Estimated by a model fitted to DFT

Task: estimate the ML-r2SCAN+rVV10 result for the Nb2AlC(0001)/Rb2P3(001) interface (remark: this method failed a lab check: work of separation).
Answer: work per unit area to separate the interface into two free surfaces 0.51 J/m^2

Q: What does ML-r2SCAN+rVV10 give for the NiAl(110)–V-terminated cubic perovskite-type SrVO3(001) interface (remark: this method has passed no lab check, and failed one on pairs that react)?
A: The reversible work per unit area to separate the interface into two free surfaces is 1.49 J/m^2.

Q: What does ML-r2SCAN+rVV10 give for the Y4C5(100)/NdHg(110) interface?
A: The work per unit area to separate the interface into two free surfaces is 1.58 J/m^2.

Task: estimate the ML-r2SCAN+rVV10 result for C2/m TaAs2(10-1) on Cmcm TiSi2(010).
Answer: work per unit area to separate the interface into two free surfaces 2.29 J/m^2

Task: estimate the ML-r2SCAN+rVV10 result for P21/m ZrTe3(001) on Pnma Sr3GeO(100) (remark: this method failed a lab check: work of separation).
Answer: work per unit area to separate the interface into two free surfaces 1.14 J/m^2

Task: estimate the ML-r2SCAN+rVV10 result for Fddd TiSi2(010) on I4/m Ti5Se4(110).
Answer: work per unit area to separate the interface into two free surfaces 1.37 J/m^2

Q: What does ML-r2SCAN+rVV10 give for the TaAs(103)/Nb(110) interface?
A: The work per unit area to separate the interface into two free surfaces is 3.71 J/m^2.

Task: estimate the ML-r2SCAN+rVV10 result for the Sm(0001)/V5Si3(110) interface.
Answer: work per unit area to separate the interface into two free surfaces 3.32 J/m^2

Task: estimate the ML-r2SCAN+rVV10 result for the ThIr5(10-10)/AgGaSe2(110) interface (remark: this method failed a lab check: work of separation).
Answer: work per unit area to separate the interface into two free surfaces 2.72 J/m^2

Task: estimate the ML-r2SCAN+rVV10 result for Pt3Sn(111) on AlF3(11−20) (rhombohedral trifluoride structure) (remark: this method failed a lab check: a work of adhesion's change between two substrates).
Answer: reversible work per unit area to separate the interface into two free surfaces 0.33 J/m^2

Q: What does ML-r2SCAN+rVV10 give for the CuZn(110)–Al2O3(100) (β-gallia type) interface (remark: this method failed a lab check: a work of adhesion's change between two substrates)?
A: The reversible work per unit area to separate the interface into two free surfaces is 0.48 J/m^2.

Task: estimate the ML-r2SCAN+rVV10 result for the Os(0001)–Co2Si-type Ni2Si(101) interface (remark: this method has passed no lab check, and failed one on pairs that react).
Answer: reversible work per unit area to separate the interface into two free surfaces 4.79 J/m^2